Formula & Space group & System & Functional & Result \\
\hline
triclinic Sn$_{7}$Zn$_{3}$Tl$_{14}$BeTe$_{11}$ & P-1 & - & ML-r2SCAN and r2SCAN+rVV10 & electronic permittivity 17.7 \\
trigonal SnGaSbO$_{6}$ & P-31c & absolute temperature 300 K & ML-r2SCAN & isotopically pure lattice thermal conductivity 18.4 W/(m K) \\